Q: What does ML-r2SCAN on a learned potential's paths give for O migration by the vacancy mechanism in SrRuWO6 in P-31c (charge: -2, path: the easiest)?
A: The Em is 1.12 eV.

Task: estimate the ML-r2SCAN+rVV10 on a learned potential's paths result for N migration by the interstitial mechanism in C5H8LiNO4 in P212121 (charge: 2, path: the easiest).
Answer: Em 0.61 eV